- Sr4PtTi3O12 (P-1): ML-r2SCAN static dielectric constant κ 90
- BaSe (100) on LiTa3O8 (010): ML-r2SCAN+rVV10 (remark: this method failed a lab check) ideal work of separation (W_sep) 0.76 J/m²
- C4H3Cl4O4Rb (P-1), (1-21) surface: ML-r2SCAN+rVV10 γ_surf 0.17 J/m²
- monoclinic Bi2Ge3S6 (C2/m, #12), germanium antisite on the bismuth site (GeBi): ML-HSE06 (remark: further charges may be stable) (+/0) donor level above the valence band 0.23 eV
- amorphous Ta6As36Se58 (at.%): ML-r2SCAN+rVV10 (remark: a learned potential made the glass) mass density (ρ) 4.64 g/cm^3
- rhombohedral thallium(I) hexafluorosilicate (R-3m, #166): ML-r2SCAN me* 0.69 m_0
- monoclinic KPrSiS4 (P2_1, #4): ML-r2SCAN+rVV10 hole effective mass mp* 1.28 m_0
- amorphous Hf0.6La0.26Si0.14O1.29N0.39: ML-r2SCAN+rVV10 (remark: a learned potential made the glass) ΔE_form -3.16 eV atom⁻¹